Estimated by a model fitted to DFT

1. Ti3Al(10-10)/Hf(0001) junction: ML-estimated r2SCAN+rVV10 interface separation energy 4.2 J m⁻²